ML estimates for possibly hypothetical materials (not calculations):

ML-r2SCAN+rVV10 on a learned potential's paths run on BaCaS2 (C2/m, no. 12), Ba_i migration, ion charge: 2, path: the easiest finished: diffusion energy barrier = 0.76 eV